PaIr3(100) deposited on KCl(100) was studied in ML-r²SCAN+rVV10 with HSE06 band edges (remark: this method failed a lab check), where its n-type Schottky barrier height equals 2.05 eV. Within ML-r²SCAN+rVV10 with HSE06 band edges, tetragonal YSi2(101) deposited on MgAl2Se4(0001) (remark: this method failed a lab check) is found to have an n-type Schottky barrier height of 0.08 eV. Within ML-r²SCAN+rVV10 with HSE06 band edges, Ti2AlN(0001) deposited on As2O5(110), fit 4 (remark: this method failed a lab check) is found to have an n-type Schottky barrier height of 0.19 eV. Mo3Si(110) deposited on Ca2GeO4(100) was studied in ML-r²SCAN+rVV10 with HSE06 band edges (remark: this method failed a lab check), where its n-type Schottky barrier height equals 0.80 eV.